Estimates, from a fitted model

fwiw the ML-estimated ion-clamped dielectric constant of Li5Sm2Co3Mo6O28 is 4.22